Properties predicted by machine learning for real and hypothetical materials (not first-principles results):

With ML-HSE06 + SOC, we obtain for GaAs0.0625Sb0.9375/In0.8125Al0.1875As0.125P0.875 on InP(001) (remark: this method failed a lab check) a VBO (first layer − the second layer) of 1.23 eV.

Calculations on the junction between MgSe0.5625S0.4375 and Al0.25In0.75As, strained to InP (001) with ML-HSE06 + SOC (remark: this method failed a lab check) yield a VBO (first layer − the second layer) of -1.91 eV.

With ML-HSE06 + SOC, we obtain for the junction between Ga0.5Al0.5Sb and Al0.25In0.75As, strained to In0.875Ga0.125As (001) (remark: this method failed a lab check) a VBO (first layer − the second layer) of 0.60 eV.

With ML-HSE06 + SOC, we obtain for the junction between In0.3125Ga0.6875As0.8125Sb0.1875 and Al0.5In0.5As, strained to GaAs (110) (remark: this method failed a lab check) a VBO (first layer − the second layer) of 0.53 eV.

Calculations on the junction between In0.125Ga0.875As0.125Sb0.875 and Ga0.8125Al0.1875Sb, strained to GaAs (110) with ML-HSE06 + SOC (remark: this method failed a lab check) yield a VBO (first layer − the second layer) of 0.05 eV.

With ML-HSE06 + SOC, we obtain for the junction between Ga0.4375Al0.5625As and In0.75Al0.25As0.625P0.375, strained to GaP0.625Sb0.375 (001) (remark: this method failed a lab check) a VBO (first layer − the second layer) of -0.18 eV.

With ML-HSE06 + SOC, we obtain for the junction between In0.1875Al0.1875Ga0.625P and GaAs, strained to GaAs (001) (remark: this method failed a lab check) a VBO (first layer − the second layer) of -0.47 eV.

Calculations on the junction between Ge0.5Si0.5 and Ga0.5In0.5P, strained to GaAs (001) with ML-HSE06 + SOC (remark: this method failed a lab check) yield a VBO (first layer − the second layer) of 0.62 eV.

With ML-HSE06 + SOC, we obtain for the junction between GaP and MgS, strained to AlAs (001) (remark: this method failed a lab check) a VBO (first layer − the second layer) of 2.22 eV.

Calculations on Zn0.4375Cd0.5625Se/InP on InP(001) with ML-HSE06 + SOC (remark: this method failed a lab check) yield a VBO (first layer − the second layer) of -0.35 eV.

Calculations on Zn0.9375Mg0.0625S0.5625Se0.4375/In0.1875Al0.75Ga0.0625As0.8125Sb0.1875 on In0.75Al0.25As(001) with ML-HSE06 + SOC (remark: this method failed a lab check) yield a VBO (first layer − the second layer) of -0.83 eV.

Calculations on the junction between In0.375Ga0.625As0.1875P0.8125 and Zn0.75Cd0.1875Mg0.0625S0.375Se0.625, strained to Ge (110) with ML-HSE06 + SOC (remark: this method failed a lab check) yield a VBO (first layer − the second layer) of 0.79 eV.

Calculations on In0.125Ga0.875As0.8125P0.1875/Al0.25Ga0.75As on Ge(110) with ML-HSE06 + SOC (remark: this method failed a lab check) yield a VBO (first layer − the second layer) of 0.10 eV.

Calculations on the junction between InSb0.5625P0.4375 and InP0.3125As0.6875, strained to Al0.0625Ga0.9375Sb (001) with ML-HSE06 + SOC (remark: this method failed a lab check) yield a VBO (first layer − the second layer) of 0.45 eV.

With ML-HSE06 + SOC, we obtain for the junction between AlP0.625As0.375 and GaP0.8125As0.1875, strained to InP (001) (remark: this method failed a lab check) a VBO (first layer − the second layer) of -0.51 eV.

With ML-HSE06 + SOC, we obtain for the junction between AlAs and Al0.125Ga0.875As0.625Sb0.375, strained to GaAs (001) (remark: this method failed a lab check) a VBO (first layer − the second layer) of -1.10 eV.

With ML-HSE06 + SOC, we obtain for the junction between Si0.8125Ge0.15625Sn0.03125 and Al0.25Ga0.75As0.9375P0.0625, strained to GaAs (001) (remark: this method failed a lab check) a VBO (first layer − the second layer) of 0.20 eV.

With ML-HSE06 + SOC, we obtain for the junction between GaP and Ga0.625Al0.375P, strained to GaAs (110) (remark: this method failed a lab check) a VBO (first layer − the second layer) of 0.22 eV.

With ML-HSE06 + SOC, we obtain for the junction between GaP and Ga0.25In0.75P, strained to Hg0.5625Mg0.4375S (001) (remark: this method failed a lab check) a VBO (first layer − the second layer) of 0.26 eV.

Calculations on the junction between GaAs and Al0.5Ga0.5As0.75P0.25, strained to GaAs (001) with ML-HSE06 + SOC (remark: this method failed a lab check) yield a VBO (first layer − the second layer) of 0.38 eV.

With ML-HSE06 + SOC, we obtain for In0.375Ga0.625As0.5Sb0.5/MgSe0.625Te0.375 on InAs(001) (remark: this method failed a lab check) a VBO (first layer − the second layer) of 1.48 eV.

With ML-HSE06 + SOC, we obtain for In0.125Al0.875As/AlAs0.875P0.125 on InP(001) (remark: this method failed a lab check) a VBO (first layer − the second layer) of 0.06 eV.

With ML-HSE06 + SOC, we obtain for the junction between Al0.8125In0.1875P and Al0.875In0.125As, strained to InP (001) (remark: this method failed a lab check) a VBO (first layer − the second layer) of -0.22 eV.

Calculations on Si0.1875Ge0.8125/Si0.09375Ge0.90625 on Al0.3125Ga0.6875As(110) with ML-HSE06 + SOC (remark: this method failed a lab check) yield a VBO (first layer − the second layer) of -0.07 eV.

Calculations on the junction between InSb0.1875As0.8125 and AlAs, strained to GaSb (001) with ML-HSE06 + SOC (remark: this method failed a lab check) yield a VBO (first layer − the second layer) of 0.40 eV.

Calculations on the junction between AlSb0.3125As0.6875 and Ga0.8125In0.1875As, strained to AlAs0.875Sb0.125 (001) with ML-HSE06 + SOC (remark: this method failed a lab check) yield a VBO (first layer − the second layer) of -0.06 eV.

With ML-HSE06 + SOC, we obtain for the junction between Sn0.3125Si0.6875 and Ge0.90625Si0.09375, strained to Si0.25Ge0.75 (001) (remark: this method failed a lab check) a VBO (first layer − the second layer) of -0.15 eV.

Calculations on the junction between InAs and Al0.875In0.125Sb, strained to GaSb (001) with ML-HSE06 + SOC (remark: this method failed a lab check) yield a VBO (first layer − the second layer) of -0.31 eV.

With ML-HSE06 + SOC, we obtain for the junction between In0.1875Al0.75Ga0.0625As and Ga0.4375Al0.5625As, strained to GaAs (110) (remark: this method failed a lab check) a VBO (first layer − the second layer) of 0.00 eV.

Calculations on the junction between Ga0.1875Al0.8125P and GaP0.6875As0.3125, strained to GaP (001) with ML-HSE06 + SOC (remark: this method failed a lab check) yield a VBO (first layer − the second layer) of -0.76 eV.

Calculations on Zn0.375Cd0.625Se/Hg0.6875Cd0.3125Se on InAs(110) with ML-HSE06 + SOC (remark: this method failed a lab check) yield a VBO (first layer − the second layer) of -0.42 eV.

With ML-HSE06 + SOC, we obtain for InP0.5Sb0.5/In0.25Ga0.75As0.6875P0.3125 on GaSb(001) (remark: this method failed a lab check) a VBO (first layer − the second layer) of 0.07 eV.